compound & symmetry & case & method & remark & result \\
\hline
glassy WNiMoNb (atomic ratio W:Ni:Mo:Nb = 62:14:14:10) & - & - & ML-r²SCAN & a learned potential made the glass & ρ 15.39 g/cm^3 \\
PtCuGa$_2$ & P-1 & (111) face & ML-r²SCAN & - & r2SCAN E$_{ad}$(CO) -0.90 eV \\
cubic InSb(110)/cubic RuGe(110) & - & - & ML-r²SCAN+rVV10 with HSE06 band edges & - & VBO (InSb − RuGe) -0.36 eV \\
AlZr$_2$VO$_6$ & P1 & - & ML-r²SCAN+U & - & conduction-band effective mass 4.4 m_e \\
Ga$_{0.9375}$In$_{0.0625}$Sb/InSb$_{0.5625}$P$_{0.4375}$ heterostructure, coherently strained to (001)-oriented Al$_{0.6875}$Ga$_{0.3125}$Sb & - & - & ML-HSE06 + spin-orbit coupling & this method failed a lab check & VBO (In$_{0.0625}$Ga$_{0.9375}$Sb − InP$_{0.4375}$Sb$_{0.5625}$) 0.23 eV \\
SrMo$_6$Te$_6$ & P-6 & neutral Te monovacancy ($\mathrm{V_{Te}}$), Te-rich & ML-r²SCAN & - & defect formation enthalpy ΔH$_f$ 2.46 eV \\
BaF$_2$(111) with a Ni(111) overlayer & - & - & ML-r²SCAN+rVV10 & this method failed a lab check & interfacial cleavage energy 0.59 J/m2 \\
ErCuS2 & Pnma & Co on Er's site, in the growth that favours it most & ML-r²SCAN with HSE06 band edges & further charges may be stable & midgap formation energy 0.59 eV \\
GeSbTeSe glass (atomic ratio Ge:Sb:Te:Se = 63:6:21:10) & - & - & ML-r²SCAN with HSE06's shift & a learned potential made the glass; this method failed a lab check & predicted optical gap E$_{opt}$ from Tauc extrapolation 0.36 eV \\
LuBi3O6 & P21/m & - & ML-r²SCAN+U & without LO-TO splitting & highest phonon wavenumber at q = 0 (without LO–TO splitting) 589 1/cm \\
YPt2 on Si(110), with segregated Zr & - & - & ML-r²SCAN with HSE06 band edges & this method failed a lab check & Schottky barrier Φ$_n$ 0.56 eV \\
LaHf$_3$BPt$_3$Rh$_6$ & Cc & - & ML-r²SCAN & - & ρ(300 K) 42.3 micro-ohm cm \\
Ta$_3$N$_5$(011) with a Ce(001) overlayer & - & - & ML-r²SCAN+rVV10 with HSE06 band edges & - & Schottky barrier Φ$_n$ 0.10 eV \\
ScRhPt4 & C2/m & - & ML-r²SCAN & - & bulk modulus B 230 GPa \\
Al$_3$Sn$_2$F$_{17}$ & C2/m & - & ML-DD-r²SCANH with spin-orbit coupling & - & predicted energy gap 10.57 eV \\
β-Ga$_{1.75}$In$_{0.25}$O$_3$/β-Al$_{1.25}$In$_{0.25}$Ga$_{0.5}$O$_3$ heterostructure, coherently strained to (−201)-oriented β-Ga$_2$O$_3$ & - & - & an ML model of a dielectric-dependent hybrid + spin-orbit coupling & this method failed a lab check & CBO (β-Al$_{1.25}$In$_{0.25}$Ga$_{0.5}$O$_3$ − β-In$_{0.25}$Ga$_{1.75}$O$_3$) 0.80 eV \\